# Learned estimates of DFT results (not calculations)

Within ML-DFT (r2SCAN), Lu2 O5 Zr1 in No. 15 is found to have an electron band mass of 1.13 m₀.
Within ML-DFT (r2SCAN), LaRuSeO6 in P312 is found to have an electron band mass of 6.8 m₀.
Within ML-DFT (r2SCAN), Na1 Nb2 O6 Rb1 in No. 35 is found to have an electron band mass of 0.67 m₀.
Within ML-DFT (r2SCAN), Ag1 Cs4 F14 Mg4 Rb1 in No. 14 is found to have an electron band mass of 0.58 m₀.
Ba2 F12 Zn3 in No. 2 was studied in ML-DFT (r2SCAN), where its electron band mass equals 7.2 m₀.
Within ML-r2SCAN+U, Ag2 Br2 Cl2 Mg1 in No. 160 is found to have an electron band mass of 0.34 m₀.
Ga2 S3 in No. 9 was studied in ML-DFT (r2SCAN), where its electron band mass equals 0.30 m₀.
Within ML-DFT (r2SCAN), B6 Mg4 O12 Te1 in No. 35 is found to have an electron band mass of 0.52 m₀.
Within ML-DFT (r2SCAN), γ-Li3VO4 is found to have an electron band mass of 14.4 m₀.
Within ML-r2SCAN+rVV10, BaCHF2 in No. 2 is found to have an electron band mass of 1.81 m₀.
Within ML-DFT (r2SCAN), Cd1 O6 Pt1 Sr3 in No. 167 is found to have an electron band mass of 0.63 m₀.
Within ML-r2SCAN+U+rVV10, Mn(SH)2 in P-3m1 is found to have an electron band mass of 0.99 m₀.
HgBeS2 in Pna21 was studied in ML-r2SCAN+rVV10, where its electron band mass equals 0.252 m₀.
Within ML-DFT (r2SCAN), Ag2 Be1 O4 Si1 in No. 20 is found to have an electron band mass of 0.47 m₀.
Within ML-r2SCAN+rVV10, C4 F8 S4 in No. 14 is found to have an electron band mass of 2.71 m₀.
Bi2 Se3 Sn2 Te2 in No. 164 was studied in ML-r2SCAN+rVV10, where its electron band mass equals 0.185 m₀.
Mg2NbN3 in Cmc21 was studied in ML-DFT (r2SCAN), where its electron band mass equals 1.15 m₀.
F11 Fe2 K1 Sr2 in No. 29 was studied in ML-r2SCAN+U, where its electron band mass equals 48 m₀.
Na3 Rb1 Se6 Sn2 in No. 12 was studied in ML-r2SCAN+rVV10, where its electron band mass equals 0.53 m₀.
MgZnPdO4 in Imma was studied in ML-DFT (r2SCAN), where its electron band mass equals 0.62 m₀.
Within ML-DFT (r2SCAN), K2VSbS5 in P21/m is found to have an electron band mass of 4.7 m₀.
CsLiZnSe2 in Cmme was studied in ML-r2SCAN+rVV10, where its electron band mass equals 0.30 m₀.
Within ML-DFT (r2SCAN), Ag2 F8 Si1 in No. 164 is found to have an electron band mass of 1.33 m₀.
Be1 N2 Zr1 in No. 2 was studied in ML-DFT (r2SCAN), where its electron band mass equals 0.80 m₀.
Si2Bi2TePt2S6 in P3 was studied in ML-DFT (r2SCAN), where its electron band mass equals 0.40 m₀.
O24 Pd7 Sr1 Tm6 in No. 11 was studied in ML-DFT (r2SCAN), where its electron band mass equals 1.99 m₀.
H2 Li1 P1 Se2 in No. 12 was studied in ML-r2SCAN+rVV10, where its electron band mass equals 0.48 m₀.
Within ML-r2SCAN+U, O6 Si2 V1 in No. 61 is found to have an electron band mass of 15.0 m₀.
Ca7 Sb1 Se32 Y15 in No. 62 was studied in ML-DFT (r2SCAN), where its electron band mass equals 0.83 m₀.
Na14Ho13F53 in P1 was studied in ML-DFT (r2SCAN), where its electron band mass equals 0.64 m₀.
Within ML-DFT (r2SCAN), Al1 Ir1 O6 Y1 in No. 163 is found to have an electron band mass of 2.58 m₀.
Mg5 Se16 Zn3 in No. 164 was studied in ML-DFT (r2SCAN), where its electron band mass equals 0.45 m₀.